Machine-learning estimates, not calculations

compound; method; remark; ideal work of separation [J/m2]
Pm-3m SmRh(100) on P42/nmc HfO2(001); ML-r2SCAN+rVV10; this method failed a lab check: work of separation; 2.4
P2/c InNbO4 (010) with an Immm K2PtS2 (001) overlayer; ML-r2SCAN+rVV10; -; 0.5